To the reader: each result here is what a machine-learned model estimates the named functional would give, not a calculation or measurement. Some random noise has been added.

The estimated r2SCAN prediction for the dopant segregation energy (best interface site relative to the semiconductor interior, negative if the interface is preferred) of a single Sb atom replacing Si at the buried interface of Ta2B-covered Si(111) (remark: an idealized interface) is -1.01 eV.
Estimated r2SCAN predicts the bulk-to-interface transfer energy (dopant energy at the best interface site minus that in the semiconductor) for the Al interstitial placed at the PdCoO2-on-Si(111) interface (remark: an idealized interface) to be -4.0 eV.
Density functional theory with estimated r2SCAN puts the best-site segregation energy (interface minus semiconductor interior) for the N-on-Si substitution in the interfacial region of ScRh3/Si(001) (remark: an idealized interface) at -1.8 eV.
Estimated r2SCAN | a single Co interstitial sitting between the ZrGe2 film and the SiGe(001) surface (remark: an idealized interface) | segregation energy per atom (most stable interface position minus a position inside the semiconductor) | -2.28 eV
